# Neural-network predictions for real and hypothetical materials (not calculations)

Calculations on Ta$_{21}$Cs$_4$Si$_{26}$ (P4/mmm, no. 123) with ML-r2SCAN, quasi-harmonic to first order yield a direction-averaged linear expansion coefficient α$_L$(300 K) computed with the r2SCAN functional of 9.5 ppm/°C.